Estimates for ideal, clean interfaces

Compound	Method	Remark	Work of separation [J/m²]
hexagonal molybdenum phosphide (0001) grown on monoclinic molybdenum ditelluride (001)	ML-predicted r2SCAN+rVV10	-	2.21
Pnnm Zr2Se(010) on Fm-3m DyH2(111)	ML-predicted r2SCAN+rVV10	-	1.76
P63/mmc Zr3Al3C5(0001) on I4/mmm Ba2ZrS4(110)	ML-predicted r2SCAN+rVV10	this method failed a lab check: work of separation	1.42
Mg(0001) on BaF2(111) (fluorite structure)	ML-predicted r2SCAN+rVV10	this method failed a lab check: a work of adhesion's change between two substrates	0.38